Values estimated by a neural network for materials that may not exist (not calculations)

ML-DFT (r2SCAN) predicts that InGaP2 (001) contacted by Mg2Y has a specific interfacial energy of -1.41 J/m^2.
ML-HSE06 + spin-orbit coupling gives AlGaSb (Al content 37.5%)/InAsP (P content 18.75%), strained to InAs0.5P0.5 (001) (remark: this method failed a lab check) a conduction band discontinuity ΔEc (positive if higher in InAs0.8125P0.1875) of -1.12 eV.